Values estimated by a neural network for real and hypothetical materials (not simulated directly)

When Hf2Zr7Nb14Bi8 (space group Pc) is calculated with ML-r2SCAN meta-GGA, the average interband ε₂ between 800 and 2500 nm is 42.
We ran ML-r2SCAN meta-GGA on tetragonal Ta₂Ni₂V₂AgAl (space group P4̄m2) and found that its average interband ε₂ between 800 and 2500 nm is 40.
We ran ML-r2SCAN meta-GGA on monoclinic Mg₈RhGa₂ (space group C2/m) and found that its average interband ε₂ between 800 and 2500 nm is 40.
We ran ML-r2SCAN meta-GGA on cubic Ba₄SrB₃N₆ (space group Im3̄m) and found that its average interband ε₂ between 800 and 2500 nm is 3.